A fitted model's guesses for real and hypothetical materials (not simulated directly)

ML-r2SCAN meta-GGA gives AuSi [#225] an intensity reflection coefficient at 650 nm of 72.7 %. ML-r2SCAN meta-GGA gives Pt2Ca2SiP [#26] an intensity reflection coefficient at 650 nm of 43.8 %. ML-r2SCAN meta-GGA predicts that InIr6B5 [#12] has an intensity reflection coefficient at 650 nm of 50.0 %. ML-r2SCAN meta-GGA predicts that Rh3AgGa2Al2 [#1] has an intensity reflection coefficient at 650 nm of 53.0 %. ML-r2SCAN meta-GGA gives Zr4CaSeC2 [#83] an intensity reflection coefficient at 650 nm of 44.0 %. ML-r2SCAN meta-GGA gives ReNi4Ga5 [P4/mmm] an intensity reflection coefficient at 650 nm of 53.4 %. ML-r2SCAN meta-GGA predicts that CuNb4Ti29S38 [#166] has an intensity reflection coefficient at 650 nm of 52.5 %. ML-r2SCAN meta-GGA predicts that Mg16V2In4Ni3Pt3 [Pmmn] has an intensity reflection coefficient at 650 nm of 64.2 %. ML-r2SCAN meta-GGA gives Au6NiV [#69] an intensity reflection coefficient at 650 nm of 63.7 %. ML-r2SCAN meta-GGA predicts that Au4Pd2Al13La4 [#155] has an intensity reflection coefficient at 650 nm of 53.8 %. ML-r2SCAN meta-GGA predicts that Y8CIn3Se4 [#67] has an intensity reflection coefficient at 650 nm of 41.9 %. ML-r2SCAN meta-GGA predicts that IrSmGe2 [#71] has an intensity reflection coefficient at 650 nm of 43.3 %.